compound	symmetry	functional	result
CaSi2O5	Cmcm, no. 63	ML-HSE06	high-frequency relative permittivity 2.94
NaSb(PO4)2	R-3	ML-PBEsol+U	high-frequency relative permittivity 2.91
Rb2Se	Fm-3m	ML-HSE06	high-frequency relative permittivity 3.09
La3CuSiSe7	P6_3, no. 173	ML-HSE06	high-frequency relative permittivity 7.15
Na4Li4NbO6	Cmc2_1, no. 36	ML-r2SCAN	high-frequency relative permittivity 3.32
orthorhombic Mo2ZrO8	-	ML-HSE06	high-frequency relative permittivity 3.37
CaCdSi2P4	I-4, no. 82	ML-r2SCAN	high-frequency relative permittivity 9.2
YPuF7	P2_1, no. 4	ML-r2SCAN	r2SCAN-calculated ε_inf 2.47